Q: What does ML-r²SCAN+rVV10 give for P63/mcm Ti5Si3(10-10) grown on P42/mnm IrO2(100)?
A: The shortest interatomic distance across the interface is 1.85 angstrom.

Task: estimate the ML-r²SCAN+rVV10 result for the Cu(001)–TiSi2(010) (C54 structure) interface (remark: this method failed a lab check).
Answer: effective work of adhesion min(W_sep, 2γ_metal) 3.16 J m-2

Task: estimate the ML-r²SCAN result for Ti3Fe2Si3 in P63/mcm.
Answer: formation energy with SOC -0.66 eV atom⁻¹

Q: What does ML-r²SCAN+rVV10 give for Ba3Sb2As in P-62m (T = 300 K)?
A: The phonon frequency below which 50% of the heat is carried is 33.6 cm⁻¹.

Q: What does ML-r²SCAN give for CuCa(SeO3)2 in P21/c?
A: The formation energy with SOC is -1.47 eV atom⁻¹.

Q: What does ML-r²SCAN give for Hf5Ti2N8 in Cmmm?
A: The volume per atom is 11.5 Å³/atom.

Task: estimate the ML-r²SCAN result for Sc3Mn3Pd2Fe in P-62m.
Answer: Im ε_inter at ħω = 1 eV 36.6

Task: estimate the ML-r²SCAN result for Zr6Ti2Fe3GeN6 in Imm2.
Answer: R_min at the reflectivity dip 44.5 %

Q: What does ML-r²SCAN give for MgB9S in R-3m?
A: The lattice contribution to the static dielectric constant is 5.0.

Task: estimate the ML-r²SCAN result for LiNi3MoPd3 in I23.
Answer: cohesive energy (E_coh) 4.28 eV atom⁻¹

Q: What does ML-r²SCAN+rVV10 give for I4/mmm Pt2Si(101) grown on C2/m Ga4GeO8(20-1)?
A: The shortest interatomic distance across the interface is 2.14 angstrom.

Task: estimate the ML-r²SCAN result for Ca14Al5Cu8Ir11 in P-1.
Answer: ρ_0 × λ 36.1 ×10⁻¹⁶ Ω m²